Sn-terminated orthorhombic perovskite-structured CaSnO3(010)–Cu(111) interface by ML-r²SCAN+rVV10 with HSE06 band edges → electron barrier 1.44 eV